Values estimated by a neural network (not first-principles results)

## cubic MgZn3Se4 (space group P-43m, #215), cobalt at the zinc position
ML-r2SCAN with HSE06 band edges results
remark: further charges may be stable
E(-/0) - E_VBM: 2.53 eV

## PtAs2 (space group Pa-3), O on As's site
ML-HSE06 hybrid DFT results
remark: further charges may be stable
E(-/0) - E_VBM: 0.53 eV

## hexagonal Cu2Mo3O8 (space group P6_3mc, #186), molybdenum vacancy
ML-r2SCAN with HSE06 band edges results
remark: further charges may be stable
E(-/0) - E_VBM: 0.88 eV

## KCu2NbSe4 (space group Ama2), N on Se's site
ML-HSE06 hybrid DFT results
remark: further charges may be stable
E(-/0) - E_VBM: 0.61 eV

## monoclinic Sn2TeSe (space group P2_1/c, #14), tellurium vacancy
ML-r2SCAN+rVV10 with HSE06 band edges results
remark: further charges may be stable
E(-/0) - E_VBM: 0.48 eV

## tetragonal CuGa3As2Te2 (space group P-4m2, #115), nitrogen at the tellurium position
ML-r2SCAN+rVV10 with HSE06 band edges results
remark: further charges may be stable
E(-/0) - E_VBM: 0.04 eV

## Be2Sn2As3P (space group C2), Ga on Sn's site
ML-HSE06 hybrid DFT results
remark: further charges may be stable
E(-/0) - E_VBM: 0.01 eV

## tetragonal Na2HgO2 (space group I4/mmm, #139), chlorine at the oxygen position
ML-r2SCAN with HSE06 band edges results
remark: further charges may be stable
E(-/0) - E_VBM: 2.42 eV

## Ga3AlO6 (space group R-3), Cu on Ga's site
ML-r2SCAN with HSE06 band edges results
remark: further charges may be stable
E(-/0) - E_VBM: 2.93 eV

## Sr2Si (space group Pnma), Li on Sr's site
ML-r2SCAN with HSE06 band edges results
remark: further charges may be stable
E(-/0) - E_VBM: 0.01 eV

## cubic La5Zn3Ag6P15Se6 (space group I-43m, #217), nickel at the phosphorus position
ML-r2SCAN with HSE06 band edges results
remark: further charges may be stable
E(-/0) - E_VBM: 0.42 eV

## monoclinic CsBaAsSe4 (space group P2_1/m, #11), magnesium at the arsenic position
ML-r2SCAN+rVV10 with HSE06 band edges results
remark: further charges may be stable
E(-/0) - E_VBM: 0.80 eV

## rhombohedral Al4C3 (space group R-3m, #166), magnesium at the aluminum position
ML-r2SCAN with HSE06 band edges results
remark: further charges may be stable
E(-/0) - E_VBM: 0.06 eV

## orthorhombic Ag2MnSiSe2S2 (space group Fmm2, #42), manganese vacancy
ML-r2SCAN+rVV10 with HSE06 band edges results
remark: further charges may be stable
E(-/0) - E_VBM: 0.42 eV

## Ga3AlP4 (space group Cm), interstitial P
ML-r2SCAN with HSE06 band edges results
remark: further charges may be stable
E(-/0) - E_VBM: 1.23 eV

## cubic La3AsS3 (space group P2_13, #198), chromium at the arsenic position
ML-HSE06 hybrid DFT results
remark: further charges may be stable
E(-/0) - E_VBM: 0.91 eV

## triclinic ZnF6 (space group P-1, #2), zinc-on-fluorine antisite
ML-HSE06 hybrid DFT results
remark: further charges may be stable
E(-/0) - E_VBM: 3.63 eV

## tetragonal chalcocite (Cu2S), oxygen at the sulfur position
ML-r2SCAN with HSE06 band edges results
remark: further charges may be stable
E(-/0) - E_VBM: 1.76 eV

## orthorhombic TiSn7O16 (space group Immm, #71), aluminum at the titanium position
ML-HSE06 hybrid DFT results
remark: further charges may be stable
E(-/0) - E_VBM: 0.59 eV

## BaOs4O8(AsO4)2 (space group I-42m), Os vacancy
ML-r2SCAN with HSE06 band edges results
remark: further charges may be stable
E(-/0) - E_VBM: 0.77 eV

## orthorhombic HfTaN3 (space group Pba2, #32), carbon at the nitrogen position
ML-HSE06 hybrid DFT results
remark: further charges may be stable
E(-/0) - E_VBM: 0.56 eV

## rhombohedral Mg2P2Se6 (space group R-3, #148), chlorine at the selenium position
ML-HSE06 hybrid DFT results
remark: further charges may be stable
E(-/0) - E_VBM: 1.33 eV

## orthorhombic AgAl11O17 (space group Ama2, #40), aluminum vacancy
ML-r2SCAN with HSE06 band edges results
remark: further charges may be stable
E(-/0) - E_VBM: 1.40 eV

## triclinic Ir2Os3Se10 (space group P1, #1), selenium vacancy
ML-HSE06 hybrid DFT results
remark: further charges may be stable
E(-/0) - E_VBM: 0.60 eV

## monoclinic Fr2Li2P2S6 (space group C2/m, #12), sulfur vacancy
ML-HSE06 hybrid DFT results
remark: further charges may be stable
E(-/0) - E_VBM: 3.25 eV

## hexagonal GdZn3As3 (space group P6_3/mmc, #194), nickel at the gadolinium position
ML-r2SCAN+rVV10 with HSE06 band edges results
remark: further charges may be stable
E(-/0) - E_VBM: 0.09 eV

## orthorhombic ZrSnS3 (space group Pnma, #62), erbium at the zirconium position
ML-HSE06 hybrid DFT results
remark: further charges may be stable; 4f levels left out
E(-/0) - E_VBM: 0.02 eV

## orthorhombic Cs5Nb2S4F9 (space group Immm, #71), sulfur vacancy
ML-HSE06 hybrid DFT results
remark: further charges may be stable
E(-/0) - E_VBM: 2.67 eV

## CsNaLi2ThSe4 (space group P21), Co on Li's site
ML-DD-RSH-CAM results
remark: further charges may be stable
E(-/0) - E_VBM: 3.95 eV

## LaYO3 (space group Pnma), Zr on La's site
ML-r2SCAN with HSE06 band edges results
remark: further charges may be stable
E(-/0) - E_VBM: 5.29 eV

## orthorhombic SiP3 (space group Imma, #74), vanadium at the silicon position
ML-r2SCAN with HSE06 band edges results
remark: further charges may be stable
E(-/0) - E_VBM: 0.91 eV

## triclinic Nb2S9 (space group P-1, #2), nitrogen at the sulfur position
ML-HSE06 hybrid DFT results
remark: further charges may be stable
E(-/0) - E_VBM: 0.93 eV